Estimates for ideal, clean interfaces

* Ccce AuSn4(001) on I4/mmm In(110): surrogate r²SCAN+rVV10 work of separation 1 J/m²
* ZrGe2(001) (Cmcm) deposited on Zr5Te4(110) (I4/m): surrogate r²SCAN+rVV10 work of separation 1.7 J/m²